Estimates, from a fitted model

For each compound: ML-estimated electron work function [eV]; ML-estimated Debye temperature θ_D [kelvins]; ML-estimated coefficient of thermal conductivity [W/(m K)]; ML-estimated average volume per atom [Å³]
Zr3Co4Bi3.85Sb0.15: 4.26, 283, 4.29, 19.5
PbBi1.05Sb0.95Te4: 5.06, 161, 0.91, 33
B10 Ca1 Gd1 Ta1: 3.47, 670, 18.8, 10.2
Se5 V2: 4.99, 219, 1.67, 21
La0.65Sr0.35MnO3: 4.68, 480, 8.3, 11.8
Ag0.89P0.11: 4.37, 197, 52, 17.1
Ag1 Br3 Cl1 H1 K2: 4.39, 150, 0.423, 27
Al1 In1 O3: 4.84, 605, 13.7, 10.7
B6 Ge1 (Pm-3m): 4.92, 567, 42.1, 10.1
I2 O7: 6.55, 275, 5.6, 14.4
La0.99Ba2.01Mn2O7 (I4/mmm): 3.87, 405, 5.8, 13.5
La0.13Sr0.87B6: 2.88, 811, 18.1, 10.6
Ni7 Sb3: 4.67, 325, 27.6, 13.8
B5.86Ce0.05La0.95 (Pm-3m): 2.59, 726, 89, 10.3
Br1 Ga1 O1: 5.28, 230, 4.62, 21
Bi1 Cl1 Se1: 5.16, 149, 0.98, 27
Si11 Sr15 Ti1: 2.45, 270, 1.19, 30
La1 Se3: 4.77, 216, 6.0, 26
Te2As2S: 5.09, 206, 1.03, 26
Bi1.8Sb0.2Te1.85Se1.15: 5.09, 167, 0.81, 32